To the reader: each result here is what a machine-learned model estimates the named functional would give, not a calculation or measurement. Some random noise has been added.

Q: What is the surrogate r2SCAN interfacial dopant segregation energy for a single B atom replacing Si at the interface of Nb3Pt on Si(001) (remark: an idealized interface)? A: about -0.90 eV.
For SiGe (F-43m) with interstitial Co sitting right next to interstitial Mn, the surrogate HSE06 binding energy (neutral pair relative to its separate neutral parts, positive if bound) is 1.5 eV.
For an extra Ti atom on the monolayer adjacent to one As atom in place of a host Mo atom in monolayer MoTe2, the surrogate HSE06 association energy (energy released on pairing, with all species neutral) is 2.94 eV.
For the Cl_i defect placed at the BaGe6-on-Si(110) interface (remark: an idealized interface), we find the surrogate r2SCAN interfacial segregation energy (energy at the preferred interface site, taking the semiconductor interior as zero) to be about -5.33 eV.
Q: What is the surrogate r2SCAN relaxed adhesion energy (work per area to split the interface, minimized over which surface keeps the impurity) for Nb(110) on V2C(111) (ζ-Fe2N structure) with 0.92 ML of Al where the two meet (remark: not checked against measurements)? A: about 3.24 J/m2.
Question: For substitutional N at the boundary between Ge(001) and a film of In (remark: an idealized interface), what is the minimum segregation energy (interface minus semiconductor interior, at the most favourable site) in surrogate r2SCAN? Answer: -2.2 eV.
Estimated defect binding energy (pair and separate parts all uncharged, positive means bound) for the Ta_i defect paired with the Na interstitial at nearest-neighbour distance in litharge-type SnO (surrogate HSE06): 0.1 eV.
Estimated neutral binding energy (referenced to the two isolated neutral defects, positive if pairing is favoured) for Au at an interstitial site with one Sb atom in place of a host Ga atom as its nearest neighbour in In0.5Ga0.5As, with In and Ga in alternate (001) planes (the real alloy is mostly random) (surrogate HSE06): 1.0 eV.
Checked the surrogate r2SCAN interfacial segregation energy for substitutional B at the interface of Ti3Cu4 (relaxed from COD 1525233) on Si(001) (remark: an idealized interface) and got -1.3 eV.
As for interstitial Au and Cr on the Si sublattice in adjacent positions in the SiGe, ordered as zinc blende (the real alloy is random) lattice, the neutral-pair binding energy (positive when the pair is more stable than its separate neutral parts) with surrogate HSE06 comes out at 2.49 eV.
Checked the surrogate HSE06 pair dissociation energy (energy needed to split the neutral pair into isolated neutral defects) for an interstitial Sc atom and interstitial B on neighbouring sites in 4H-SiC and got 1.7 eV.
As for Pt(111) on A-type sesquioxide-type La2O3(0001) with 4.3 H atoms per square nanometre between them (remark: not checked against measurements), the work of separation (relaxed, with the impurity staying on whichever surface gives the lower energy) with surrogate r2SCAN comes out at 0.98 J/m².
The table lists the surrogate HSE06 binding energy (cost of moving the two defects far apart, all species neutral) for Au at a site normally held by Ge and the Hf interstitial on neighbouring sites in germanium as 1.6 eV.
Checked the surrogate r2SCAN solute segregation energy (energy with the dopant at its preferred interface site less that with it in the semiconductor) for Li at an interstitial site sitting between the Cd film and the Si(111) surface (remark: an idealized interface) and got about -0.7 eV.
